# Predictions of a model fitted to DFT for real and hypothetical materials

Formula, Symmetry, Functional, Estimated energy gap [eV]
CdZn36Mn2PtTe40, "P1, No. 1", ML-DFT-HSE06, 1.01
TaP2O4Cl7, "P-1, No. 2", ML-DFT-HSE06, 4.65
intermetallic Tl2SrCr8, "C2/m, No. 12", ML-DFT-HSE06, 0.00
NaZnF3, Pm, ML-DFT-HSE06, 6.35
intermetallic GaPt5, "P-62m, No. 189", ML-DFT-HSE06, 0.00
Bi2Re3S9 (bismuth rhenium sulfide), "P-3c1, No. 165", ML-DFT-HSE06, 1.30
BaSrAlTaO6, "P6_3/mmc, No. 194", ML-GW (G0W0@r2SCAN), 5.50
NaLaIn8Cu10S19, "P1, No. 1", ML-DFT-HSE06, 1.39
Cu2TiO4, I41/amd, ML-DFT-HSE06, 3.28
C10H15V3O2, "P2/c, No. 13", ML-DFT-HSE06, 2.93
FrTaSiSe5, P-1, ML-DFT-HSE06, 1.15
Cd3Te2Br2, C2/m, ML-DFT-HSE06, 1.87
Sc2O2(PoO3), "P2_1/c, No. 14", ML-DFT-HSE06, 4.42
LaY7Ag16Sb8Te32, P3, ML-DFT-HSE06, 1.05
HeSr3In2O6, "I4/mmm, No. 139", ML-DFT-HSE06, 2.89
Sn12PoTe2Cl18, "R3, No. 146", ML-DFT-HSE06, 2.53